Surrogate-model predictions

With ML-r²SCAN+rVV10, we obtain for α-MoGe₂ (101) on top of rutile IrO₂ (101) a work of separation of 2.65 J/m².

With ML-r²SCAN+rVV10, we obtain for Pnnm PtGe2(110) on R3m NiS(11-20) a work of separation of 1.23 J/m².

With ML-r²SCAN+rVV10, we obtain for the NiAl (110)/MgB-terminated aluminium diboride-structured MgB₂ (101̄4) interface (remark: this method has passed no lab check, and failed one on pairs that react) a work of separation of 2.3 J/m².

Calculations on Pca21 ZrO2(110) on Pbcn MgNb2O6(010) with ML-r²SCAN+rVV10 yield a work of separation of 2.03 J/m².

Calculations on I4/mmm WSi2(101) on Pnnm CaCl2(100) with ML-r²SCAN+rVV10 (remark: this method failed a lab check: work of separation) yield a work of separation of 0.35 J/m².

With ML-r²SCAN+rVV10, we obtain for stannite Ag₂ZnSnS₄ (001) on top of orthorhombic Bi₂TeO₅ (100) a work of separation of 0.42 J/m².

With ML-r²SCAN+rVV10, we obtain for hexagonal AlN (101̄0) on top of orthorhombic TlI (010) a work of separation of 0.91 J/m².

With ML-r²SCAN+rVV10, we obtain for hexagonal LaZn₅ (0001) on top of hexagonal YCu₅ (112̄1) a work of separation of 2.92 J/m².

Calculations on rhombohedral NaInS₂ (101̄1) on top of tetragonal Bi₂O₂Se (101) with ML-r²SCAN+rVV10 yield a work of separation of 0.63 J/m².

Calculations on cubic RuAl (100) on top of rhombohedral RbSmS₂ (0001) with ML-r²SCAN+rVV10 (remark: this method failed a lab check: work of separation) yield a work of separation of 0.63 J/m².

With ML-r²SCAN+rVV10, we obtain for rhombohedral Pt₂Te₃ (0001) on top of trigonal Li₂CeP₂ (0001) (remark: this method failed a lab check: work of separation) a work of separation of 0.54 J/m².

Calculations on hexagonal BaAg₅ (101̄0) on top of orthorhombic TcP₃ (100) with ML-r²SCAN+rVV10 (remark: this method failed a lab check: work of separation) yield a work of separation of 1.55 J/m².

Calculations on cubic KTaO₃ (110) on top of hexagonal TlInS₂ (101̄2) with ML-r²SCAN+rVV10 yield a work of separation of 0.94 J/m².

With ML-r²SCAN+rVV10, we obtain for cubic CsPbCl₃ (110) on top of rhombohedral Al₂O₃ (011̄2) a work of separation of 0.63 J/m².

With ML-r²SCAN+rVV10, we obtain for cubic Rb₂O (111) on top of cubic BaZrO₃ (110) a work of separation of 0.34 J/m².

With ML-r²SCAN+rVV10, we obtain for P6/mmm ThIr5(10-10) on F-43m GaAs(110) (remark: this method failed a lab check: work of separation) a work of separation of 2.59 J/m².